Here, Pnma PrScSe3 has an ML-estimated highest phonon frequency of 259 cm⁻¹.

Note that the room-temperature ML-estimated highest phonon frequency ω_max of RbNbSi$_{3}$O$_{9}$ is 1200 cm⁻¹.

Caption: the strontium yttrium nickel oxide SrY$_{2}$NiO$_{5}$ unit cell. ML-estimated maximum zone-centre phonon frequency: 723 cm-1.

pretty sure the ML-estimated highest phonon frequency of Mg$_{2}$As$_{0.15}$V$_{1.85}$Se$_{7}$ is 388 cm-1